Estimates, from a fitted model

For each compound: ML-estimated optical dielectric constant; ML-estimated Debye temperature [K]
Ga0.99In0.01Se [P-6m2] = 7.4 210
MnBi$_{0.1}$Sb$_{1.9}$Te$_4$ = 30.2 160
Si3(ScO3)4 = 3.38 700
MnZrBa$_2$O$_6$ = 5.2 520
Ba2Ni(ClO)2 = 3.85 260
GaNaSe$_2$ = 5.4 210
Sb$_9$VO$_{25}$ = 3.96 470
NiB$_2$F$_8$ = 1.86 390
SbFeCl8 = 3.70 160
CsCeAgS3 = 5.3 190
CoKH$_3$ = 4.52 350
Ca$_4$P$_2$Se = 6.9 360
Co2O3 [R-3c] = 8.6 650
As$_2$F$_6$ = 2.27 190
CeCo4P12 = 21.5 620
In0.16Sn0.84Te = 36.4 190
AlAs0.95Pd0.05 = 8.5 370
Sr$_9$CaGa$_3$P$_{11}$Be$_2$ = 7.9 330
YbSiS3 = 5.3 280
BaTeSe = 7.3 180
CuHfKCl$_7$ = 3.01 170
Na$_{0.048}$Cu$_{0.912}$Te$_2$In = 9.6 190
Be$_2$SmO$_5$ = 3.33 550
Ce$_{0.99}$Pr$_{0.01}$Fe$_4$P$_{12}$ = 22.1 670